Estimates, from a fitted model

Columns: ML-estimated thermal conductivity [W/(m K)]; ML-estimated melting temperature T_m [K]; ML-estimated bulk modulus B [GPa]
magnesium germanium arsenide | 8.4 1056 63
BeCd3S4 | 3.38 1536 70
Ni6PdMo | 24.0 1536 209
Ba6HfO8 | 1.31 2112 84
AlAgSO (#129) | 1.40 1440 75
SrMg12Ge3S19 | 1.57 1394 51
ZrSnPt | 9.6 2004 142
BiScTeO6 (#102) | 3.57 1626 143
Gd2SiO5 | 2.73 2216 116
RbGa2Ba5Sb7 | 0.71 1292 30.7
ZrTi2O6 | 3.50 2164 173
K0.9Rb0.1Br | 2.16 938 15.0
NbIn3O7 | 2.08 1899 164
Sr9AlGa3Sb10 | 0.97 1324 38.7
MgCdSi2As4 | 4.64 1168 71
GeIr2S5 (#10) | 8.8 1475 101
NaTlI2 | 0.369 699 14.3
Er2Ho2Lu2Si6O21 | 3.91 2135 160
InO1.72C0.28 | 4.65 1698 143
TmGeSb | 12.7 1486 78
Sc0.25In0.75I3 | 0.457 598 11.2
phosphorus pentasulfide | 3.58 549 10.4
Al0.25Ga0.75Br3 | 0.86 405 9.5
NiIr2 | 72 2017 296